Surrogate-model predictions for known or invented materials (not simulated directly):

ML-r2SCAN meta-GGA run on SiSClF(021) slab (Pna2₁, No. 33) finished: specific surface energy = 0.06 J m-2
ML-r²SCAN+rVV10 run on Co₄SbGeAs₂(001) slab (Pm, No. 6) finished: specific surface energy = 1.59 J m-2
ML-r2SCAN meta-GGA run on Fe₉Si(111) slab (P4/mmm, No. 123) finished: specific surface energy = 2.49 J m-2
ML-r²SCAN+rVV10 run on CuRhHf₄(100) slab (P4/mmm, No. 123) finished: specific surface energy = 2.44 J m-2
ML-r2SCAN meta-GGA run on Cu₄IrSr(100) slab (Pmma, No. 51) finished: specific surface energy = 1.25 J m-2
ML-r2SCAN meta-GGA run on HgZnMnHfLiSe₆(110) slab (Imma, No. 74) finished: specific surface energy = 0.34 J m-2
ML-r²SCAN+rVV10 run on TlSbS₃(101) slab (P2₁2₁2₁, No. 19) finished: specific surface energy = 0.27 J m-2
ML-r²SCAN+U run on TiFe₂Ba₃O₈(101) slab (P4/mmm, No. 123) finished: specific surface energy = 0.96 J m-2
ML-r2SCAN meta-GGA run on PdNb₂Se₆(201̄) slab (C2/m, No. 12) finished: specific surface energy = 0.09 J m-2
ML-r2SCAN meta-GGA run on AlZnMg₂(331) slab (Fm3̄m, No. 225) finished: specific surface energy = 0.75 J m-2
ML-r2SCAN meta-GGA run on CdRh₄Pd₄(211) slab (I4/mmm, No. 139) finished: specific surface energy = 1.82 J m-2
ML-r2SCAN meta-GGA run on MnLa₆Ta(110) slab (I4/mmm, No. 139) finished: specific surface energy = 0.77 J m-2
ML-r2SCAN meta-GGA run on Sc₂Y₄La(21̄0) slab (P1, No. 1) finished: specific surface energy = 1.00 J m-2
ML-r²SCAN+rVV10 run on Th₂TeN₂(110) slab (Ccc2, No. 37) finished: specific surface energy = 1.20 J m-2
ML-r²SCAN+rVV10 run on Zn3BeSe4 (R3m), (10-11) surface finished: specific surface energy = 0.66 J m-2
ML-r2SCAN meta-GGA run on Cu3Ag2Al8 (Cmmm), (131) surface finished: specific surface energy = 1.17 J m-2
ML-r2SCAN meta-GGA run on Pt₉Pd₂Ir(215) slab (P4/mmm, No. 123) finished: specific surface energy = 1.83 J m-2
ML-r2SCAN meta-GGA run on GeTiGa₆(111) slab (P4/mmm, No. 123) finished: specific surface energy = 0.70 J m-2
ML-r²SCAN+rVV10 run on MgWMo2N6 (R3m), (0001) surface finished: specific surface energy = 2.51 J m-2
ML-r2SCAN meta-GGA run on La₆Si₈IrRh₇(0001) slab (P3m1, No. 156) finished: specific surface energy = 1.24 J m-2
ML-r2SCAN meta-GGA run on Fe₆Ga₂MnTi₆C₄(001) slab (P4₂/mmc, No. 131) finished: specific surface energy = 2.05 J m-2
ML-r2SCAN meta-GGA run on Mg₄YLa₁₀Sr(123) slab (Immm, No. 71) finished: specific surface energy = 0.74 J m-2
ML-r2SCAN meta-GGA run on Cr2Am(P2O7)2 (P-1), (01-2) surface finished: specific surface energy = 0.82 J m-2
ML-r2SCAN meta-GGA run on Ag24Si7Sn (Imm2), (001) surface finished: specific surface energy = 0.82 J m-2
ML-r2SCAN meta-GGA run on W₂Ta₂LiFrO₁₂(101̄) slab (C2, No. 5) finished: specific surface energy = 0.83 J m-2
ML-r2SCAN meta-GGA run on Ti7Zn7Cr2O16 (Fm-3m), (331) surface finished: specific surface energy = 1.16 J m-2
ML-r2SCAN meta-GGA run on BiIn₂Au(110) slab (P4/mmm, No. 123) finished: specific surface energy = 0.37 J m-2
ML-r²SCAN+rVV10 run on ZnMgTeS (I212121), (013) surface finished: specific surface energy = 0.56 J m-2
ML-r²SCAN+rVV10 run on HBr(011) slab (Pnma, No. 62) finished: specific surface energy = 0.11 J m-2
ML-r²SCAN+rVV10 run on NiAl₂(001) slab (Pnma, No. 62) finished: specific surface energy = 1.76 J m-2
ML-r²SCAN+rVV10 run on Bi₃In₁₀PSe₅(010) slab (Imm2, No. 44) finished: specific surface energy = 0.39 J m-2
ML-r2SCAN meta-GGA run on Ti2GaGe (P21/m), (110) surface finished: specific surface energy = 1.55 J m-2